Learned estimates of DFT results for known or invented materials (not calculations).

compound & symmetry & functional & absorption of a small sphere in water (400 to 700 nm) [μm²/μm³] \\
\hline
Ti6NbGeRh & #62 & ML-r²SCAN & 13.2 \\
Sr3Pd2Ag2 & #65 & ML-r²SCAN & 29.1 \\
Y4Ti3ReSn4Pd2 & #69 & ML-r²SCAN & 14.6 \\
La4Sb2VN2 & #12 & ML-r2SCAN+rVV10 & 12.4 \\
Sc4TeS4 & #87 & ML-r²SCAN & 10.8 \\
Rb2MgAu3Ge4 & #47 & ML-r²SCAN & 21.5 \\
Sc2Y2Rh3 & #166 & ML-r²SCAN & 19.1 \\
MnRuZn & #189 & ML-r²SCAN & 11.4 \\
Zr2Ir3Si & #166 & ML-r²SCAN & 12.6 \\
RuAu3P3 & #2 & ML-r²SCAN & 12.5 \\
Cu12P5 & I4/m & ML-r²SCAN & 12.7 \\
La2IrGe6 & #164 & ML-r²SCAN & 11.8 \\